| formula | space group | theory | B<sub>0</sub> [GPa] |
|---|---|---|---|
| Mn<sub>3</sub>SnSb | No. 12 | ML-r2SCAN meta-GGA | 54 |
| Hf<sub>8</sub>Ti<sub>3</sub>C<sub>8</sub> | No. 67 | ML-r2SCAN meta-GGA | 198 |
| NaLa6Pb | P4/mmm | ML-GGA-PBEsol | 30.7 |
| CuMn<sub>2</sub>VN<sub>4</sub> | No. 8 | ML-r2SCAN meta-GGA | 144 |
| CuV6O15 | P1 | ML-r2SCAN meta-GGA | 70 |
| La<sub>16</sub>Mg<sub>5</sub>Al<sub>11</sub>Ni<sub>7</sub> | No. 123 | ML-r2SCAN meta-GGA | 53 |
| Rh<sub>3</sub>Sn | No. 51 | ML-r2SCAN meta-GGA | 224 |
| ZnSc<sub>4</sub>Lu<sub>5</sub> | No. 123 | ML-r2SCAN meta-GGA | 54 |
| Tl<sub>2</sub>Ag<sub>5</sub>O<sub>6</sub> | No. 162 | ML-r2SCAN meta-GGA | 109 |
| PtCu5Au4 | P1 | ML-r²SCAN+rVV10 | 177 |
| Pb4Sn2Ta2O13 | C2221 | ML-r²SCAN+U | 140 |
| Pd<sub>5</sub>InMg<sub>2</sub> | No. 164 | ML-r2SCAN meta-GGA | 131 |
| NpO<sub>2</sub>(SO<sub>4</sub>) | No. 144 | ML-r²SCAN+rVV10 | 33.4 |
| Y<sub>2</sub>MgCo<sub>9</sub> | No. 5 | ML-GGA-PBEsol | 143 |
| Ag<sub>2</sub>Rb<sub>2</sub>GeTe<sub>4</sub> | No. 42 | ML-r²SCAN+rVV10 | 22.6 |
| Ni<sub>3</sub>Sn<sub>5</sub>Sb | No. 10 | ML-r2SCAN meta-GGA | 90 |